Surrogate-model predictions

Compound  Functional  Remark  Result
NbAu2(10-10) (P6/mmm) covered by LaTe(100) (Fm-3m)  ML-r²SCAN+rVV10  -  work per unit area to separate the interface into two free surfaces 2.43 J/m2
P-3m1 PtSe2(0001) on P63/mmc Zn(10-10)  ML-r²SCAN+rVV10  -  work per unit area to separate the interface into two free surfaces 0.62 J/m2
AgGaS2(110) (I-42d) covered by MoO2(100) (P42/mnm)  ML-r²SCAN+rVV10  this method failed a lab check: work of separation  work per unit area to separate the interface into two free surfaces 0.92 J/m2
Tl(0001) coating on AlF3(11−20)  ML-r²SCAN+rVV10  this method failed a lab check: a work of adhesion's change between two substrates  reversible work per unit area to separate the interface into two free surfaces 0.3 J/m2
P-31m InSiTe3(0001) on P-3m1 CaZn2As2(0001)  ML-r²SCAN+rVV10  -  work per unit area to separate the interface into two free surfaces 0.59 J/m2
YOF(0001) (R-3m) covered by GaAsO4(0001) (P3121)  ML-r²SCAN+rVV10  -  work per unit area to separate the interface into two free surfaces 0.92 J/m2
MoC(11-20) (P-6m2) covered by HfB12(110) (Fm-3m)  ML-r²SCAN+rVV10  -  work per unit area to separate the interface into two free surfaces 4.66 J/m2
LiO(10-10) (P63/mmc) covered by AlN(10-10) (P63mc)  ML-r²SCAN+rVV10  -  work per unit area to separate the interface into two free surfaces 1.19 J/m2
Li2Se(111) (Fm-3m) covered by Al2O3(0001) (R-3c)  ML-r²SCAN+rVV10  -  work per unit area to separate the interface into two free surfaces 1.29 J/m2
Pd2Si(0001) (P-62m) covered by RhSi(111) (P213)  ML-r²SCAN+rVV10  -  work per unit area to separate the interface into two free surfaces 3.91 J/m2
PaAs2(001) (P4/nmm) covered by HfB2(0001) (P6/mmm)  ML-r²SCAN+rVV10  -  work per unit area to separate the interface into two free surfaces 3.35 J/m2
Co(0001) coating on OsO2(101)  ML-r²SCAN+rVV10  this method has passed no lab check, and failed one on pairs that react  reversible work per unit area to separate the interface into two free surfaces 2.96 J/m2
CsPbCl3(100) (Pm-3m) covered by NbN(100) (Fm-3m)  ML-r²SCAN+rVV10  this method failed a lab check: work of separation  work per unit area to separate the interface into two free surfaces 0.65 J/m2
ZnSnAs2(110) (I-42d) covered by AgLaOS(001) (P4/nmm)  ML-r²SCAN+rVV10  -  work per unit area to separate the interface into two free surfaces 1.14 J/m2
AlGaAs2(112) (P-4m2) [zincblende (110)] covered by FeCo(110) (Pm-3m)  ML-r²SCAN+rVV10  this method failed a lab check: work of separation  work per unit area to separate the interface into two free surfaces 2.37 J/m2
MgTe2(100) (Pa-3) covered by Rh(100) (Fm-3m)  ML-r²SCAN+rVV10  this method failed a lab check: work of separation  work per unit area to separate the interface into two free surfaces 2.36 J/m2
Y2BiO2(103) (I4/mmm) covered by VN(100) (Fm-3m)  ML-r²SCAN+rVV10  -  work per unit area to separate the interface into two free surfaces 1.29 J/m2
VIr3(110) (Pm-3m) covered by NiSi2(110) (Fm-3m)  ML-r²SCAN+rVV10  -  work per unit area to separate the interface into two free surfaces 4.82 J/m2
InGaN2(110) (Pmc21) [wurtzite (10-10)] covered by PtSe2(0001) (P-3m1)  ML-r²SCAN+rVV10  this method failed a lab check: work of separation  work per unit area to separate the interface into two free surfaces 0.59 J/m2
MgTi2O5(110) (Cmcm) covered by CaSb2O6(10-12) (P-31m)  ML-r²SCAN+rVV10  -  work per unit area to separate the interface into two free surfaces 1.41 J/m2
Zr2Si(101) (I4/mcm) covered by In(101) (I4/mmm)  ML-r²SCAN+rVV10  -  work per unit area to separate the interface into two free surfaces 2.29 J/m2
MoN(10-10) (P63mc) covered by TaNi2(001) (I4/mmm)  ML-r²SCAN+rVV10  -  work per unit area to separate the interface into two free surfaces 3.8 J/m2
P63/mmc NbSe2(0001) on C2/m Nb2Se(001)  ML-r²SCAN+rVV10  -  work per unit area to separate the interface into two free surfaces 0.92 J/m2
ZnO(11-20) (P63mc) covered by Sr2NI(10-14) (R-3m)  ML-r²SCAN+rVV10  -  work per unit area to separate the interface into two free surfaces 1.16 J/m2